Estimates, from a fitted model

# ML-estimated room-temperature thermal conductivity [W m⁻¹ K⁻¹]; ML-estimated Young's modulus [GPa]
Sc0.4Yb1.6Si2O7 = 3.90 193
RbAg2I3 = 0.164 13.6
K2Mn3Cr2Ge3O10 = 2.26 103
CaMg4Cu = 64 58
K3Pm4Gd3Si6O24 = 2.03 134
Cd3TeO3Cl [R3m] = 1.35 48.4
CsNdTi2O6 = 1.66 174
Cd2Ge = 12.1 66